La4IrAu2 (R-3m) was studied in ML-r²SCAN, where its Drude plasma frequency equals 3.06 eV.
Within ML-r²SCAN, Ni<sub>3</sub>Cu<sub>8</sub> (C2/m, #12) is found to have a Drude plasma frequency of 5.56 eV.
Ba<sub>2</sub>Au<sub>5</sub>Mg (Imm2, #44) was studied in ML-r²SCAN, where its Drude plasma frequency equals 3.71 eV.
Co<sub>2</sub>RhS<sub>4</sub> (Cmme, #67) was studied in ML-r²SCAN+rVV10, from the Fermi surface, where its direction-averaged plasma frequency equals 1.92 eV.
Within ML-r²SCAN, ZrCuGe<sub>2</sub> (P4/mmm, #123) is found to have a Drude plasma frequency of 5.85 eV.
Within ML-r²SCAN, NiAuZnAl (F-43m, #216) is found to have a Drude plasma frequency of 8.09 eV.
Within ML-r²SCAN, HfNiPtAg (F-43m, #216) is found to have a Drude plasma frequency of 5.26 eV.
Within ML-r²SCAN, Ti<sub>4</sub>Al<sub>3</sub>VGa<sub>4</sub> (R-3m, #166) is found to have a Drude plasma frequency of 2.25 eV.
La<sub>27</sub>CrIr<sub>17</sub> (P1, #1) was studied in ML-r²SCAN, where its Drude plasma frequency equals 1.49 eV.
Within ML-r²SCAN, MnZnGa (P63/mmc) is found to have a Drude plasma frequency of 4.64 eV.
Within ML-r²SCAN, Ir<sub>14</sub>MoAl (Amm2, #38) is found to have a Drude plasma frequency of 4.37 eV.
Mg<sub>4</sub>RhBi (C2/c, #15) was studied in ML-r²SCAN, where its Drude plasma frequency equals 2.85 eV.
Ca<sub>2</sub>Ba<sub>12</sub>Ga<sub>7</sub> (P-6m2, #187) was studied in ML-r²SCAN, where its Drude plasma frequency equals 1.26 eV.
Within ML-r²SCAN, Y3Cu8Zn3 (Immm) is found to have a Drude plasma frequency of 4.28 eV.
Within ML-r²SCAN, from the Fermi surface, LaWMg (I4<sub>1</sub>md, #109) is found to have a direction-averaged plasma frequency of 2.87 eV.
NiPdGe (P6<sub>3</sub>mc, #186) was studied in ML-r²SCAN, where its Drude plasma frequency equals 4.47 eV.
Within ML-r²SCAN, La<sub>2</sub>Cu<sub>7</sub>Al<sub>12</sub> (P-6, #174) is found to have a Drude plasma frequency of 3.49 eV.
Within ML-r²SCAN, Fe<sub>6</sub>NiIr (Cmmm, #65) is found to have a Drude plasma frequency of 5.01 eV.
Sc2Co5SnSi2 (P4/mbm) was studied in ML-r²SCAN, where its Drude plasma frequency equals 2.52 eV.
Within ML-r²SCAN, Ca<sub>2</sub>Pt<sub>2</sub>In (C2/c, #15) is found to have a Drude plasma frequency of 2.94 eV.
Within ML-r²SCAN, Zr6AuSb2 (P-62m) is found to have a Drude plasma frequency of 2.93 eV.
Within ML-r²SCAN, Mn<sub>4</sub>Ni<sub>3</sub>Ga (Pmm2, #25) is found to have a Drude plasma frequency of 3.62 eV.
BaGa<sub>2</sub>Au (R-3m, #166) was studied in ML-r²SCAN, where its Drude plasma frequency equals 4.50 eV.
Within ML-r²SCAN, Rh<sub>3</sub>CuAl<sub>4</sub> (R-3m, #166) is found to have a Drude plasma frequency of 5.30 eV.